GeSe (P63mc)
functional: ML-r2SCAN+rVV10
compression modulus: 27.7 GPa

monoclinic Zr$_2$CO$_6$ (C2/c, no. 15)
functional: ML-r2SCAN
compression modulus: 165 GPa

hexagonal Ga$_3$CuZr$_2$ (P6$_3$/mmc, no. 194)
functional: ML-r2SCAN
compression modulus: 129 GPa

Tl5HgBi6Se9Cl11 (P-1)
functional: ML-r2SCAN+rVV10
compression modulus: 23.9 GPa

Ca4Pt3Sn (R-3m)
functional: ML-r2SCAN
compression modulus: 66 GPa

tetragonal GaY$_6$P$_2$Te$_3$ (P4mm, no. 99)
functional: ML-r2SCAN+rVV10
compression modulus: 71 GPa

tetragonal Os$_2$CaSi$_2$ (I4/mmm, no. 139)
functional: ML-r2SCAN
compression modulus: 140 GPa

orthorhombic Ca$_4$Sc$_8$Ba (Amm2, no. 38)
functional: ML-r2SCAN
compression modulus: 30.1 GPa